Estimates for ideal, clean interfaces

Q: What does ML-predicted r2SCAN+rVV10 give for Pm-3m FeCo(110) on top of I23 Bi12SiO20(110) (remark: this method failed a lab check: work of separation)?
A: The work of separation is 1.6 J/m^2.